Estimates, from a fitted model

For each compound: ML-estimated point of fusion [kelvin]; ML-estimated heat of formation [eV/atom]; ML-estimated bulk modulus K [GPa]
CsLi<sub>2</sub>Cl<sub>3</sub> | 774, -2.2, 21.1
K<sub>2</sub>MgCuH<sub>6</sub> | 767, -0.21, 30.4
ZrHg<sub>2</sub> | 1293, -0.29, 98
Cr<sub>3</sub>Al | 1850, -0.15, 145
Ti<sub>0.9063</sub>Ge<sub>0.1007</sub>S<sub>2</sub> | 1342, -1.4, 48.7
Gd<sub>6</sub>WO<sub>12</sub> | 2331, -3.5, 147
ZnP | 1174, -0.30, 80
Mn7Ir6 | 2079, -0.29, 213
Cs<sub>2</sub>As<sub>5</sub>F<sub>21</sub> | 413, -2.3, 11.4
SrFeGeO4 | 1605, -2.3, 94
Cs4Co8S11 | 1233, -0.8, 25.8
MnEu | 1089, -0.04, 27.9
CdIn<sub>2</sub>Se<sub>3</sub>I | 1048, -0.64, 28.2
La<sub>26</sub>In<sub>9</sub>Ru<sub>8</sub> | 1069, -0.48, 49.1
PBrF8 | 269, -1.9, 10.2
Ti<sub>3</sub>Ge | 1851, -0.48, 119
Sc5Ge3 | 2257, -1.0, 91
Ti<sub>3</sub>B<sub>7</sub> | 3405, -1.0, 247
P<sub>3</sub>FeBr<sub>2</sub> | 824, -0.47, 29.1
Cs3EuI6 | 847, -1.7, 10.2
Sc<sub>6</sub>Ga<sub>2</sub>Ni | 1421, -0.54, 75
Cu4N4Ti | 1220, -0.11, 135
Tl<sub>2</sub>Ge(AsS<sub>3</sub>)<sub>2</sub> | 710, -0.32, 22.5
Na<sub>5</sub>CrBr<sub>8</sub> | 770, -1.6, 18.1